{"compound": "largely disordered BeTi on a-Al₂O₃", "method": "ML-r2SCAN", "remark": "a learned potential made the glass", "unrelaxed work of separation [J/m²]": 4.0}
{"compound": "trigonal O₅SeZr₃", "space_group": "P31m, No. 157", "method": "ML-r2SCAN", "electronic permittivity": 5.9}
{"compound": "tetragonal HgMn₂N₂O₆Sr₄", "space_group": "P4̄m2, No. 115", "system": "Hg–Sr exchange defect, charge: 0", "method": "ML-r2SCAN", "energy to exchange two nearby atoms [eV]": 2.1}
{"compound": "film of GaP(110) on KTmSe₂(101̄1) (R3̄m)", "method": "ML-r²SCAN+rVV10", "remark": "this method failed a lab check", "work of separation [J/m²]": 0.3}
{"compound": "1L-MoSSe (S side down) in contact with Mg(101̄0)", "method": "ML-r²SCAN+rVV10", "unrelaxed work of separation [J/m²]": 0.7}
{"compound": "orthorhombic FeInS₃Zr", "space_group": "Cmcm, No. 63", "method": "ML-r2SCAN", "plasma frequency [eV]": 1.5}
{"compound": "BaSe3", "space_group": "P-421m", "system": "Si on Se's site", "method": "ML-DD-RSH-CAM", "remark": "further charges may be stable", "transition level above valence band (+1/0) [eV]": 0.7}
{"compound": "HfTl8Ag2P7IrF54", "space_group": "P-1", "system": "(112) surface", "method": "ML-r2SCAN", "surface energy [J/m2]": 0.1}
{"compound": "monolayer GaS on Pd(111)", "method": "ML-r²SCAN+rVV10 with HSE06 band edges", "remark": "this method failed a lab check", "electron barrier [eV]": 1.2}
{"compound": "Sc(0001)/LaOBr(001) interface", "method": "ML-r²SCAN+rVV10 with HSE06 band edges", "electron barrier [eV]": 0.8}
{"compound": "orthorhombic BiCa₂Pb₂", "space_group": "Pnna, No. 52", "method": "ML-r²SCAN+rVV10", "estimated band gap [eV]": 0.0}
{"compound": "orthorhombic H₂KO₆P₂Zr", "space_group": "Cmc2₁, No. 36", "method": "ML-r²SCAN+U and HSE06", "static dielectric constant": 7}
{"compound": "CdTe(100) on a SrMoO₄(001) substrate, fit 2", "method": "ML-r²SCAN+rVV10 with HSE06 band edges", "valence offset (film less substrate) [eV]": 3.6}
{"compound": "Zr in Ti at 650 K", "method": "ML-r2SCAN", "free energy of segregation to grain boundaries [eV]": -0.2}
{"compound": "amorphous germanium-arsenic-tellurium-selenium (11 at.% Ge, 28 at.% As, 13 at.% Te and 48 at.% Se)", "method": "ML-r²SCAN+rVV10", "remark": "a learned potential made the glass", "density [g/cm³]": 4.5}
{"compound": "orthorhombic ordered Mg₀.₂₅Zn₀.₇₅S(1 0 0) slab", "space_group": "Pmn2₁, No. 31", "method": "ML-r2SCAN", "surface energy [J/m2]": 0.5}
{"compound": "Zr6FeAl2 on GaN(0001)", "method": "ML-r²SCAN with HSE06 band edges", "remark": "this method failed a lab check", "electron barrier [eV]": 0.7}
{"compound": "V(110)/CaTiO₃(100) interface", "method": "ML-r²SCAN+rVV10 with HSE06 band edges", "electron barrier [eV]": 0.0}
{"compound": "orthorhombic As₃Ca₃Pt₂", "space_group": "Cmcm, No. 63", "method": "ML-r2SCAN", "plasma frequency [eV]": 2.6}
{"compound": "cubic Ac₂BaO₄", "space_group": "Fd3̄m, No. 227", "method": "ML-r²SCAN, quasi-harmonic to first order", "mean linear thermal expansion at 300 K by r2SCAN [10⁻⁶/K]": 6}
{"compound": "K2CdNF9", "space_group": "I-4m2", "method": "ML-r2SCAN", "hole mass [m_e]": 9}
{"compound": "orthorhombic Au₅Rh₆Zr", "space_group": "Immm, No. 71", "method": "ML-r2SCAN", "estimated band gap [eV]": 0.0}
{"compound": "β-Al₀.₇₅In₀.₅Ga₀.₇₅O₃/β-AlGa₀.₅In₀.₅O₃ interface (substrate: β-Ga₂O₃(010))", "method": "an ML model of a dielectric-dependent hybrid + spin-orbit coupling", "remark": "this method failed a lab check", "electron barrier from the first layer into the second [eV]": 0.1}
{"compound": "tetragonal BaCu₉Pd₂", "space_group": "I4₁/amd, No. 141", "method": "ML-r2SCAN", "formation energy [eV/atom]": -0.1}